These calculated values have been blurred a little, so none is exact.

Approximate DFT-r2SCAN puts the segregation energy at the most favorable site for Sb in Ta at 750 K at about -0.7 eV.
Density functional theory with approximate DFT-r2SCAN puts the segregation energy at the most favorable site for ruthenium in nickel at 750 K at about -0.1 eV.
In this work, the segregation energy at the most favorable site for Si in Ni at 750 K at the approximate DFT-r2SCAN level is -0.53 eV.
[approximate DFT-r2SCAN] The segregation energy at the most favorable site for nickel in copper at 400 K is 0.31 eV.
The value we adopt for the approximate DFT-r2SCAN segregation energy at the most favorable site of silver in ruthenium at 550 K is about -0.71 eV.
The approximate DFT-r2SCAN value of the segregation energy at the most favorable site for Pb in Co at 500 K is -1.5 eV.
In the case of hydrogen in copper at 850 K, the segregation energy at the most favorable site from approximate DFT-r2SCAN is about -0.2 eV.
Going by approximate DFT-r2SCAN, the segregation energy at the most favorable site for bismuth in tungsten at 600 K should be about -3.10 eV.
Approximate DFT-r2SCAN segregation energy at the most favorable site for boron in copper at 500 K: about -1.83 eV.
Our approximate DFT-r2SCAN estimate of the segregation energy at the most favorable site for hydrogen in rhodium at 750 K is -0.54 eV.
Result for carbon in molybdenum at 500 K, approximate DFT-r2SCAN level, segregation energy at the most favorable site: -2.56 eV.
For the segregation energy at the most favorable site of Mo in Pd at 500 K, approximate DFT-r2SCAN yields about -0.5 eV.
When Ba in Ir at 750 K is treated with approximate DFT-r2SCAN, the segregation energy at the most favorable site is -3.72 eV.
For ruthenium in nickel at 750 K, the segregation energy at the most favorable site at the approximate DFT-r2SCAN level of theory is about -0.5 eV.
We report the approximate DFT-r2SCAN segregation energy at the most favorable site for selenium in gold at 850 K as -0.64 eV.
For copper in aluminum at 600 K, we find the approximate DFT-r2SCAN segregation energy at the most favorable site to be about -0.6 eV.
